At the ML-r2SCAN + spin-orbit coupling level, monoclinic Na2H2S (C2/c) shows a coefficient α of the SOC-induced valence-band spin splitting of 0.0000 eV Å. According to ML-DFT (r2SCAN), tetragonal Sn3ZnMg4 (P4/mmm) has an absorption cross section per unit volume of a small sphere in water from 400 to 700 nm of 8.49 μm²/μm³. At the ML-DFT (r2SCAN) level, Ta6FeZn (I4/mmm) shows an Im ε_inter at ħω = 0.5 eV of 92. According to ML-r2SCAN+U, monoclinic PdFe4Zn4Ba3O15 (P21) has a formation energy per atom including spin-orbit coupling of -1.93 eV atom⁻¹. According to ML-hybrid DFT (HSE06), monoclinic Co4Cd6O15 (C2/m) has an estimated band gap with SOC of 1.38 eV. At the ML-r2SCAN+rVV10 and r2SCAN level, rhombohedral Y2CBr2 (R-3m) shows an electron polaron effective mass of 0.79 mₑ. At the ML-r2SCAN+rVV10 level, Rb2PbCl6(110) deposited on PtS(112) shows a shortest interatomic distance across the interface of 2.34 Å. According to ML-DFT (r2SCAN), the V_Zn⁰ defect in cubic BeZnScY (F-43m) (Zn-rich regime) has an unrelaxed formation energy E_f of 1.80 eV. At the ML-DFT (r2SCAN) level, Cs2Yb2GdPoCl7 (P21) shows a r2SCAN band gap without spin-orbit coupling of 0.73 eV. At the ML-r2SCAN+rVV10 with HSE06 band edges level, the H_i defect in tetragonal ZnHg4Se5 (I-4) (in the growth regime where the defect forms most readily) (remark: further charges may be stable) shows a formation energy in the +1 charge state with the Fermi level at the valence band maximum of 0.66 eV. According to ML-r2SCAN+rVV10 and r2SCAN, monoclinic C16H14O4S2 (P21) has a mean energy of the longitudinal polar phonons of 43.7 meV. According to ML-r2SCAN+U, RbSn4Mn6O15 (Im-3m) has a reflectivity (450 nm) of 12.5 %. At the ML-DFT (r2SCAN) level, Hf3Ga (Pm-3m) shows an Im ε_inter at ħω = 0.75 eV of 59. At the ML-DFT (r2SCAN) level, orthorhombic Zn6CrSe (Fmmm) shows a maximum sphere-projected spin moment of 3.19 μB. At the ML-r2SCAN shifted to the HSE06 gap level, triclinic Ir4Gd2CaBa7O18 (P-1) shows a direct-transition absorption onset at α = 1 × 10⁴ cm⁻¹ of 1.84 eV. According to ML-r2SCAN+rVV10, orthorhombic PrTe2S (Cmcm) has a solar absorptance of an opaque sample of 36.9 %. According to ML-DFT (r2SCAN), orthorhombic Ru2BaMn3 (Cmmm) has a ρ0λ product of 22.2 ×10⁻¹⁶ Ω m². At the ML-r2SCAN shifted to the HSE06 gap level, monoclinic Y8Ca3Ge6P2O32 (Pc) shows a n at 589 nm of 1.85. At the ML-hybrid DFT (HSE06) level, the Pr_Cd defect in monoclinic SnCdCu2SeTe3 (Cm) (remark: further charges may be stable; 4f levels left out) shows a charge-state transition level (+/0) under the CBM of 0.01 eV. At the ML-DFT (r2SCAN) level, RhPt2Au (R-3m) shows an Im ε_inter at ħω = 0.75 eV of 83. At the ML-DFT (r2SCAN) level, La3Mg7Ir4 (C2/m) shows an energy width ΔE of the hyperbolic window of 0.000 eV. At the ML-r2SCAN+rVV10 level, NbB(010) deposited on CuGaS2(110) shows an interface dipole potential of -0.86 eV. According to ML-r2SCAN+rVV10 with HSE06 band edges, the Te_i defect in orthorhombic Cd2BeTe3 (Cmc21) (in the growth regime where the defect forms most readily) (remark: further charges may be stable) has a formation energy in the +1 charge state with the Fermi level at the valence band maximum of 1.83 eV. At the ML-DFT (r2SCAN) level, tetragonal HfMo2Si2 (P4/mbm) shows a reflectivity (633 nm) of 51.5 %. At the ML-DFT (r2SCAN) level, tetragonal Mn5Fe4Zn (P4/mmm) shows an Im ε_inter at ħω = 0.75 eV of 53. According to ML-DFT (r2SCAN), Ti2ZnIn (Fm-3m) has a reflectivity (550 nm) of 49.4 %. At the ML-DFT (r2SCAN) level, Pt5GeP (P4/mmm) shows a K/G of 6.53. According to ML-DFT (r2SCAN), tetragonal RhLa2As10 (I4/mmm) has an Im ε_inter at ħω = 0.5 eV of 48. According to ML-r2SCAN+U, triclinic W2NiNa2O8 (P-1) (for T = 300 K) has a median τph (heat carriers) of 6.7 ps. At the ML-DFT (r2SCAN) level, monoclinic Pd3S2 (C2/c) shows a reflectivity (633 nm) of 54.5 %. According to ML-DFT (r2SCAN), Ti5Mn7Zn3Ga3Rh3 (F-43m) has a reflectivity (550 nm) of 54.1 %. According to ML-DFT (r2SCAN), hexagonal InTi4PN2 (P-6m2) has an Im ε_inter at ħω = 5 eV of 9.7.